Output of a DFT surrogate:

Calculations on Er2TiO5 (11-1) [C2/c] with ML-r²SCAN yield a surface energy of 1.1 J/m².